Learned estimates of DFT results for real and hypothetical materials (not simulated directly):

ML-r²SCAN run on In4IrPdO10 (P-1) finished: estimated least direct gap = 0.4 eV
ML-HSE run on RaSO4 (P6222) finished: estimated least direct gap = 6.9 eV
ML-r2SCAN+rVV10 run on CH4TeN2O4 (P2/c) finished: estimated least direct gap = 3.5 eV
ML-r2SCAN+rVV10 run on NaBaTiAsO6 (R3m) finished: estimated least direct gap = 2.3 eV
ML-HSE run on Ag4SbAs3O12 (P1) finished: estimated least direct gap = 2.1 eV
ML-r²SCAN run on BaCa2TeO6 (R-3) finished: estimated least direct gap = 4.2 eV
ML-r²SCAN run on PbGa2O4 (P42/mbc) finished: estimated least direct gap = 3.5 eV
ML-r²SCAN run on Nd2HfS5 (Pnma) (remark: 4f levels left out) finished: estimated least direct gap = 1.4 eV